Estimated by a model fitted to DFT

B4 ZnO, Si_O–Ba_Zn center by surrogate HSE -> pairing energy ((Ba_Zn-Si_O)[5+] from Ba_Zn[0] + Si_O[4+] + h⁺, positive = bound) 1.52 eV
corundum Al₂O₃, diffusion of interstitial gold, triply positive by estimated r²SCAN -> migration barrier 2.83 eV
monoclinic ZrO₂ (space group P2₁/c, no. 14), Feᵢ–Si_Zr center by surrogate HSE (remark: shallow levels aren't counted) -> (-/2-) level relative to the valence band maximum 4.85 eV
ZrSiO₄ (space group I4₁/amd, no. 141), Ti_Zr–La_Zr center by ML-estimated HSE -> pairing energy ((La_Zr-Ti_Zr)[3-] from La_Zr[-] + Ti_Zr[2-], positive = bound) -0.46 eV